Estimates for ideal, clean interfaces

We ran ML-predicted r2SCAN+rVV10 on a P4/mmm NbIr(101)/P6/mmm SrPd5(10-10) stack and found that its work of separation is 4.04 J/m2.